Surrogate-model predictions

Within ML-r2SCAN+rVV10, anti-bixbyite Mg3P2(110) grown on cubic CdS(110) is found to have an interfacial work of separation of 1.6 J/m^2.

B2 TiTc(100) grown on orthorhombic Cu3Ge(001) was studied in ML-r2SCAN+rVV10, where its interfacial work of separation equals 3.48 J/m^2.

I4/m Hf5Te4(110) on R-3c LaCuO3(10-14) was studied in ML-r2SCAN+rVV10, where its interfacial work of separation equals 3.34 J/m^2.

cubic Ir(110) grown on cubic Ge(100) was studied in ML-r2SCAN+rVV10 (remark: this method failed a lab check: work of separation), where its interfacial work of separation equals 4.21 J/m^2.

Within ML-r2SCAN+rVV10, rhombohedral Sr2NI(10-14) grown on hexagonal SrP(10-10) is found to have an interfacial work of separation of 0.69 J/m^2.

antifluorite Na2O(110) grown on tetragonal LaCuOS(001) was studied in ML-r2SCAN+rVV10, where its interfacial work of separation equals 1.25 J/m^2.

rhombohedral NaTmS2(0001) grown on CaFe2O4-type SrIn2O4(100) was studied in ML-r2SCAN+rVV10, where its interfacial work of separation equals 1.03 J/m^2.

Within ML-r2SCAN+rVV10, tetragonal Sn(110) grown on orthorhombic Ca2Si(001) (remark: this method failed a lab check: work of separation) is found to have an interfacial work of separation of 1.52 J/m^2.